Machine-learning estimates, not calculations

{"formula": "2H-MoS2", "sg": "P63/mmc", "case": "I at a site normally held by S with Sn on the Mo sublattice as its nearest neighbour", "xc": "ML-HSE06", "binding energy (attraction positive) for I_S(+1) + Sn_Mo(-1) → I_S–Sn_Mo(0) [eV]": 0.54}
{"formula": "polar orthorhombic HfO2", "case": "O-site P with an adjacent O vacancy in charge state 0", "xc": "ML-estimated HSE06", "rate-limiting migration barrier [eV]": 2.3}
{"formula": "Ga2O3", "sg": "C2/m", "case": "C migration by the vacancy mechanism, β-phase, on O's site, paired with a vacancy of O, charge +2", "xc": "ML-estimated r2SCAN", "activation energy for migration [eV]": 2.39}
{"formula": "SiC", "case": "interstitial Sr atom in the +2 charge state, 4H", "xc": "ML-estimated HSE06", "migration enthalpy [eV]": 2.3}
{"formula": "C", "case": "Al_int^-1, diamond-cubic", "xc": "surrogate r2SCAN", "hopping barrier for long-range diffusion [eV]": 3.15}
{"formula": "Si2N2O", "sg": "Cmc21", "case": "Nb atom at an interstitial site in charge state 0, orthorhombic", "xc": "estimated r2SCAN", "migration barrier [eV]": 0.86}
{"formula": "hexagonal La2O3", "case": "one Cu atom in place of a host La atom and F on the O sublattice on neighbouring sites", "xc": "ML-HSE06", "remark": "shallow levels aren't counted", "ε(-1/-3) above the valence band maximum [eV]": 4.96}
{"formula": "bixbyite In2O3", "case": "complex of a missing indium atom and the indium vacancy", "xc": "estimated HSE06", "remark": "shallow levels aren't counted", "thermodynamic charge transition level (0/-1) from the valence band [eV]": 1.97}
{"formula": "bulk 2H-WS2", "case": "Be at a site normally held by W and a single Al atom replacing W side by side", "xc": "ML-predicted HSE06", "complex binding energy, Al_W(-1) + Be_W(0) → Al_W–Be_W(-1) [eV]": 0.69}
{"formula": "zinc-blende BAs", "case": "one Cu atom in place of a host B atom with Si at a site normally held by B as its nearest neighbour", "xc": "ML-estimated HSE06", "remark": "shallow levels aren't counted", "position of the 0/-1 level above the VBM [eV]": 0.76}
{"formula": "diamond cubic Si", "sg": "Fd-3m", "case": "one Co atom in an interstitial position in the first coordination shell of the Cl interstitial", "xc": "surrogate HSE06", "remark": "shallow levels aren't counted", "transition level above valence band (+1/0) [eV]": 0.67}
{"formula": "Hf0.5Zr0.5O2 in hafnia's polar orthorhombic form, with Hf and Zr in alternate (001) planes", "case": "Ga_Hf-O_i pair", "xc": "estimated HSE06", "binding energy of the pair in charge state +2 [eV]": 0.95}
{"formula": "hafnon, HfSiO4", "case": "Zn occupying one Si site in the first coordination shell of one Sr atom in place of a host Hf atom", "xc": "ML-estimated HSE06", "remark": "shallow levels aren't counted", "thermodynamic -3/-4 level above the valence band [eV]": 2.77}
{"formula": "wurtzite ZnO", "sg": "P63mc", "case": "Ni_i defect paired with N on the O sublattice at nearest-neighbour distance", "xc": "surrogate HSE06", "remark": "shallow levels aren't counted", "(+1/0) level measured from the valence band maximum [eV]": 1.65}
{"formula": "sapphire (Al2O3)", "case": "complex of nitrogen in place of one oxygen atom and sodium substituting for aluminum", "xc": "surrogate HSE06", "remark": "shallow levels aren't counted", "transition level for 0/-1 relative to the VBM [eV]": 2.34}
{"formula": "zinc-blende GaP", "case": "As atom occupying a P site beside an Ag_Ga substitution", "xc": "estimated HSE06", "binding energy (positive if they attract) (Ag_Ga(0) + As_P(0) → Ag_Ga–As_P(0)) [eV]": 0.25}